ML-r2SCAN+rVV10 predicts that amorphous Al32W29Sn27As12 oxide (remark: a learned potential made the glass) has a mass density of 5.23 g/cm^3.